Machine-learning estimates, not calculations

At the ML-estimated HSE level, the Co interstitial adjacent to a substitutional Ag dopant in cubic diamond (carbon) shows a binding energy for Ag_{C}[2−] + Coᵢ[1+] → (Ag_{C}–Coᵢ)[1−] (positive = bound) of 4.05 eV.

According to ML-estimated HSE, the vanadium interstitial adjacent to a C atom occupying an O lattice site in anatase (titanium(IV) oxide) has a binding energy for C_{O}[2−] + vanadiumᵢ[1+] → (C_{O}–vanadiumᵢ)[1−] (positive = bound) of 0.93 eV.

According to estimated HSE, the F interstitial adjacent to a Ba atom occupying a Zr lattice site in m-zirconium(IV) oxide has a binding energy for Ba_{Zr}[2−] + Fᵢ[1−] → (Ba_{Zr}–Fᵢ)[3−] (positive = bound) of 0.47 eV.

At the ML-estimated HSE level, K on Al's site next to Re on Al's site in α-Al2O3 (space group R-3c) shows a binding energy for Fermi energy at the conduction band edge (positive = bound) of -1.13 eV.

At the ML-estimated HSE level, a Mn atom occupying a Si lattice site adjacent to a C atom occupying a N lattice site in beta-trisilicon tetranitride (space group P6₃/m, hexagonal) shows a binding energy for neutral defects (positive = bound) of 1.1 eV.

At the surrogate HSE level, a Lu atom occupying a Ga lattice site adjacent to a Ge atom occupying a Ga lattice site in wurtzite gallium mononitride (space group P6₃mc, hexagonal) shows a binding energy for Fermi energy at the conduction band edge (positive = bound) of 0.04 eV.

According to ML-estimated HSE, a P atom occupying an O lattice site adjacent to a C atom occupying an O lattice site in low quartz (silicon(IV) oxide) has a binding energy for C_{O}[2−] + P_{O}[1−] → (C_{O}–P_{O})[3−] (positive = bound) of -0.62 eV.

According to estimated HSE, a substitutional Te dopant adjacent to a substitutional Be dopant in diamond-cubic germanium has a binding energy for neutral defects (positive = bound) of 2.85 eV.